Estimated by a model fitted to DFT

P6/mmm LaGa2(10-12) on Cmcm ScSi(111) by surrogate r²SCAN+rVV10 -> ideal work of separation (W_sep) 1.7 J/m²
Ga(111) on top of YGe₃(001) by surrogate r²SCAN+rVV10 -> ideal work of separation (W_sep) 1.6 J/m²
MoGe₂(100) on top of Ca₃PN(100) by surrogate r²SCAN+rVV10 (remark: this method failed a lab check: work of separation) -> ideal work of separation (W_sep) 1.9 J/m²
Mg(0001) on top of Cr₃C(001) by surrogate r²SCAN+rVV10 -> ideal work of separation (W_sep) 3 J/m²
Cu₃Al(100) on top of monoclinic HfO₂(101̄) by surrogate r²SCAN+rVV10 (remark: this method failed a lab check: work of separation) -> ideal work of separation (W_sep) 1.4 J/m²
NaInS₂(101̄4) on top of PrAlO₃(011̄2) by surrogate r²SCAN+rVV10 -> ideal work of separation (W_sep) 0.9 J/m²
Fm-3m PbS(100) on P-4m2 AlInAs2(001) [zincblende (100)] by surrogate r²SCAN+rVV10 -> ideal work of separation (W_sep) 0.8 J/m²
P4/nmm SnO(001) on P63/mmc SrCuAs(10-10) by surrogate r²SCAN+rVV10 -> ideal work of separation (W_sep) 0.6 J/m²